We used a machine-learned model to estimate what the named method would give for every value below; these are not calculations or measurements. Some random noise has been added.

Applied to an interstitial Pt atom at the interface between YPt$_3$ and Ge (110) (remark: an idealized interface), surrogate DFT-r2SCAN gives the segregation energy (negative when the best interface site is more stable than a site inside the semiconductor) as -1.9 eV.
The dopant segregation energy for the Er$_5$Si$_3$/Si (111) heterointerface hosting an extra Ni atom between lattice sites (remark: an idealized interface), according to surrogate DFT-r2SCAN, is -1.9 eV.
The surrogate DFT-r2SCAN best-site segregation energy (interface minus semiconductor interior) for a substitutional B atom located at the Ge (111)/In boundary (remark: an idealized interface) is 0.2 eV.
The surrogate DFT-r2SCAN number for the segregation energy (negative when the best interface site is more stable than a site inside the semiconductor) of the Zn interstitial at the Si (100) face beneath a layer of Hf$_2$Pd (remark: an idealized interface) is about -2.1 eV.
The value we adopt for the surrogate DFT-r2SCAN interfacial dopant segregation energy of the Y$_{0.8}$Sr$_{0.2}$O$_{1.4}$/Si (100) heterointerface hosting Bi occupying one Si site (remark: an idealized interface; a learned potential made the glass) is about -0.4 eV.
Turning to an interface between Al (fcc) and Si (111) containing a single Fe interstitial (remark: an idealized interface), the surrogate DFT-r2SCAN segregation energy (best interface site versus semiconductor bulk, negative values favour pile-up) amounts to -2.23 eV.
